Estimated by a model fitted to DFT

3C-SiC (F-43m), interstitial Cl next to interstitial H by ML-estimated DFT-HSE06 (remark: shallow levels aren't counted) → (2+/0) level relative to the valence band maximum 1.07 eV